In2(TiO3)3(100) surface in Pnma, no. 62
functional: ML-RPBE
adsorption energy of atomic oxygen at the GGA-RPBE level: 3.00 eV